amorphous Si53Al43B4 oxynitride with 62% N; ML-r²SCAN with HSE06's shift (remark: a learned potential made the glass; this method failed a lab check); predicted Tauc gap 4.8 eV
Al0.125Ga0.875As/AlP, coherently strained to (110)-oriented GaAs; ML-HSE06 + spin-orbit coupling (remark: this method failed a lab check); ΔE_v (Al0.125Ga0.875As relative to AlP) 0.9 eV
Cd(0001) on KCl(110) (rock salt structure); ML-r²SCAN+rVV10 (remark: this method failed a lab check); ideal work of separation 0.3 J/m²
Zn9Cu2S7O3 (space group Fmm2); ML-r²SCAN+rVV10; modulus of rigidity (G) 32 GPa
Gd32AlWO46 (space group C2, monoclinic); ML-PBEsol+U; ε_inf 4.9
K2PbZrS4 (space group P2/m, monoclinic); ML-r²SCAN+rVV10; formation enthalpy -1.5 eV/atom
RbNpO2(NO3)3(10-14) (space group R-3c, rhombohedral), from the bulk band edges; ML-r²SCAN+U; ionization energy 7.8 eV
Ba2SiSe3S (space group P21/m, monoclinic); ML-r²SCAN+rVV10; m_e* 0.8 m_e
Sr5Ca5Ag4O16 (space group Pmmm, orthorhombic); ML-r²SCAN; formation enthalpy -2.2 eV/atom
BiAu3(TaO2)4(TaO3)16(01-1) (space group P-1, triclinic); ML-r²SCAN+rVV10; E_surf 1.2 J/m²
MoSSe monolayer (S side down) in contact with As(0001); ML-r²SCAN+rVV10 with HSE06 band edges (remark: this method failed a lab check); Schottky barrier to the conduction band 0.2 eV
Nb3AlBi2O12 (space group C2/c, monoclinic); ML-r²SCAN; incompressibility 132 GPa
CaGaSb (space group F-43m, cubic); an ML model of an optimally tuned hybrid with spin-orbit coupling; predicted VBM–CBM gap 0.4 eV
Mg2Au3Bi(312) (space group P4/mmm, tetragonal); ML-RPBE; H adsorption energy (RPBE) 0.2 eV
Sc6ZrSe2 (space group Pnma, orthorhombic); ML-r²SCAN; incompressibility 74 GPa
Cd3(PO4)2 (space group P21/c, monoclinic), temperature: 300; ML-r²SCAN; κ_L (avg., isotopically pure, 300 K, r2SCAN-BTE) 1.0 W/m-K
film of orthorhombic AlGaN2(100) [wurtzite (11-20)] on orthorhombic BaPdS2(110), fit 2; ML-r²SCAN+rVV10 with HSE06 band edges; ΔE_v (AlGaN2 relative to BaPdS2) -1.1 eV
PdRhTe4 (space group P2/m, monoclinic); ML-r²SCAN+rVV10; formation enthalpy -0.4 eV/atom
a-Ga0.8Sc0.2O0.88N0.41; ML-HSE06 (remark: a learned potential made the glass); predicted bandgap with tail states 3.3 eV
BaInAsO (space group P63mc), (10-10) surface; ML-r²SCAN; E_surf 0.6 J/m²
Sc3Ga2P5Pt5 (space group P-3m1, trigonal), paired P-on-Sc and Sc-on-P antisites, charge: 0; ML-r²SCAN; energy required to interchange two atoms on nearby lattice sites 3.1 eV
Ta9V3Cd4 (space group C2/m, monoclinic); ML-r²SCAN; incompressibility 139 GPa
Sr4Rh(021) (space group Cmce, orthorhombic); ML-RPBE; N adsorption energy (RPBE) -0.5 eV
Sn2W8Se11S12 (space group P-3), neutral Se vacancy, Se-rich; ML-r²SCAN+rVV10; energy of formation 2.1 eV
P63/mmc AuSn(10-11) on I-42d AgGaTe2(110); ML-r²SCAN+rVV10 with HSE06 band edges (remark: this method failed a lab check); Schottky barrier to the conduction band 0.6 eV
trigonal CdAs2O6(10-10) covered by hexagonal YGa2(10-11); ML-r²SCAN+rVV10 (remark: this method failed a lab check); ideal work of separation 2.9 J/m²
Ca0.5Pb0.5Zr0.25Ti0.75O3/CaSnO3, coherently strained to (001)-oriented PrScO3; an ML model of a dielectric-dependent hybrid + spin-orbit coupling (remark: this method failed a lab check); ΔE_v (Ca0.5Pb0.5Zr0.25Ti0.75O3 relative to CaSnO3) 1.9 eV
KTaO3/BiAl0.5Sc0.5O3 on YInO3(001); an ML model of a dielectric-dependent hybrid + spin-orbit coupling (remark: this method failed a lab check); ΔE_c (BiAl0.5Sc0.5O3 relative to KTaO3) 0.2 eV
amorphous Hf69Mo31 oxide; ML-r²SCAN+rVV10 (remark: a learned potential made the glass); elastic modulus (E) 104 GPa
amorphous ZrO2 with a largely disordered AlCa overlayer; ML-r²SCAN (remark: a learned potential made the glass); ideal work of separation with unrelaxed surfaces 3.2 J/m²
AuI(001) (space group P42/ncm, tetragonal), from the bulk band edges; ML-HSE06; ionization energy 5.3 eV
Mn5Fe3Si16 (space group P4/mmm, tetragonal); ML-r²SCAN; formation enthalpy -0.2 eV/atom